Estimated by a model fitted to DFT

ML-r²SCAN+rVV10 predicts that the tetragonal CoPt(100)/orthorhombic scandium monosilicide (001) interface has an ideal work of separation of 4.1 J m⁻².

ML-r²SCAN+rVV10 gives the cubic dirhodium phosphide (110)/cubic rhodium(110) interface an ideal work of separation of 4.2 J m⁻².

ML-r²SCAN+rVV10 gives the cubic ruthenium aluminide (110)/hexagonal magnesium diboride (10-11) interface an ideal work of separation of 3.7 J m⁻².

ML-r²SCAN+rVV10 predicts that the cubic magnesium sulfide (100)/orthorhombic LiC(011) interface has an ideal work of separation of 0.7 J m⁻².

ML-r²SCAN+rVV10 predicts that the tetragonal indium(101)/monoclinic yttrium disilicate (110) interface (remark: this method failed a lab check: work of separation) has an ideal work of separation of 0.5 J m⁻².

ML-r²SCAN+rVV10 predicts that the tetragonal barium hydride chloride (101)/monoclinic HgCdO2(100) interface has an ideal work of separation of 0.6 J m⁻².

ML-r²SCAN+rVV10 gives the cubic lead telluride (100)/orthorhombic yttrium fluoride (010) interface an ideal work of separation of 0.2 J m⁻².

ML-r²SCAN+rVV10 predicts that the rhombohedral bismuth(01-15)/rhombohedral HgIn(11-20) interface has an ideal work of separation of 0.8 J m⁻².

ML-r²SCAN+rVV10 gives the hexagonal Ta2GaC(0001)/cubic ScPd3(111) interface an ideal work of separation of 4.4 J m⁻².

ML-r²SCAN+rVV10 predicts that the hexagonal V2GaC(10-10)/cubic YPt3(110) interface has an ideal work of separation of 3.2 J m⁻².

ML-r²SCAN+rVV10 gives the cubic calcium(110)/hexagonal PtSn(10-11) interface an ideal work of separation of 3 J m⁻².

ML-r²SCAN+rVV10 gives P63/mmc Os(10-11) on Fm-3m Pd(100) an ideal work of separation of 5.1 J m⁻².

ML-r²SCAN+rVV10 gives the cubic LiGa(100)/tetragonal molybdenum monoboride (001) interface an ideal work of separation of 2.5 J m⁻².

ML-r²SCAN+rVV10 predicts that Pmmn CuTe(001) on P6/mmm VB2(10-12) has an ideal work of separation of 1.5 J m⁻².

ML-r²SCAN+rVV10 gives I4/mmm Na2HgO2(001) on Fm-3m AgBr(100) an ideal work of separation of 0.4 J m⁻².

ML-r²SCAN+rVV10 gives the hexagonal ruthenium(10-11)/cubic TaIr3(111) interface an ideal work of separation of 5.9 J m⁻².

ML-r²SCAN+rVV10 predicts that the trigonal palladium ditelluride (0001)/orthorhombic platinum silicide (100) interface has an ideal work of separation of 1.3 J m⁻².

ML-r²SCAN+rVV10 predicts that the orthorhombic silver thiophosphate (010)/trigonal zirconium diselenide (0001) interface has an ideal work of separation of 0.3 J m⁻².

ML-r²SCAN+rVV10 predicts that the cubic argon(100)/orthorhombic bismuth indate (110) interface has an ideal work of separation of 0.2 J m⁻².

ML-r²SCAN+rVV10 gives P6/mmm VB2(10-11) on P63/mmc Hf(10-11) an ideal work of separation of 4.3 J m⁻².

ML-r²SCAN+rVV10 gives Imm2 Cu2GeTe3(101) on Fm-3m LaH2(111) an ideal work of separation of 1.8 J m⁻².

ML-r²SCAN+rVV10 gives the orthorhombic Nb2B3(010)/hexagonal nickel arsenide (10-11) interface an ideal work of separation of 4.1 J m⁻².

ML-r²SCAN+rVV10 gives the tetragonal tantalum tetratelluride (100)/cubic LaMg(111) interface an ideal work of separation of 3 J m⁻².

ML-r²SCAN+rVV10 gives Fm-3m Rb2O(110) on Pnma BaBr2(101) an ideal work of separation of 1 J m⁻².

ML-r²SCAN+rVV10 predicts that the cubic BaNbO3(100)/monoclinic Co2Al9(001) interface has an ideal work of separation of 2.1 J m⁻².

ML-r²SCAN+rVV10 predicts that the rhombohedral PtCoO2(01-12)/cubic dititanium carbide (110) interface has an ideal work of separation of 3.8 J m⁻².

ML-r²SCAN+rVV10 predicts that Pb(001) on La2SiO5(−101) (X1 oxyorthosilicate structure) (remark: this method failed a lab check: a work of adhesion's change between two substrates) has an ideal work of separation of 0.4 J m⁻².

ML-r²SCAN+rVV10 gives the trigonal silicon ditelluride (0001)/rhombohedral gallium oxide (0001) interface (remark: this method failed a lab check: work of separation) an ideal work of separation of 0.4 J m⁻².

ML-r²SCAN+rVV10 gives ditungsten boride (101) with an osmium(0001) overlayer (remark: this method has passed no lab check, and failed one on pairs that react) an ideal work of separation of 5.7 J m⁻².

ML-r²SCAN+rVV10 gives Fd-3m MgCu2(110) on P4132 Mo3Al2C(110) an ideal work of separation of 3.7 J m⁻².

ML-r²SCAN+rVV10 predicts that the cubic rubidium auride (110)/cubic lead titanate (100) interface has an ideal work of separation of 0.8 J m⁻².

ML-r²SCAN+rVV10 gives P63/mmc Na3Sb(0001) on P-3c1 Mg4Nb2O9(0001) an ideal work of separation of 1.5 J m⁻².